Estimates, from a fitted model

For each compound: ML-estimated thermal conductivity [W/(m K)]; ML-estimated average volume per atom [Å³ per atom]; ML-estimated Debye temperature [K]
Ga1.8Cu0.2Se2.85: 2.30, 24.2, 242
K5InO4: 2.08, 20.2, 279
ZrPt5As3: 3.82, 16.41, 209
NaCdP: 2.43, 21.6, 287
CaFeSbP2O7 (space group I4_1/a): 1.91, 13.53, 401
Er0.1Al0.9F3: 6.7, 11.70, 558
Er2Zr2O7: 1.89, 12.96, 515
Na3Ga0.8B0.2P2: 1.84, 23.4, 291
Ba4Fe2Cu2O9: 2.54, 15.23, 324
RbHg2Pb2Br9: 0.266, 33.1, 110
BiHSeO: 1.07, 16.90, 200
KY(TeO4)2: 2.89, 14.00, 357
Zn6Ga3N7: 10.2, 11.51, 495
Zr1.12Ir0.98Sb0.855Bi0.045 (space group F-43m): 7.4, 20.3, 287
Zn0.86Be0.14Se (space group F-43m): 4.84, 21.9, 284
Ti1.007Se1.97Te0.03 (space group P-3m1): 3.34, 21.8, 230
Be(SbF4)F: 1.31, 14.43, 249
Ti6Zn2Pt3Se20: 1.57, 21.7, 221
IrBi3: 2.33, 27.7, 152
Ca0.95Mg0.05CO3: 2.37, 11.70, 502
BaBe2As2: 4.21, 20.0, 348
BeSnP2: 19.3, 19.68, 441
Co2Ge3: 11.1, 14.00, 381
In2Se1.33S1.67: 1.59, 26.0, 196
KSe: 1.10, 35.3, 188
LiIn5S8: 2.39, 22.0, 257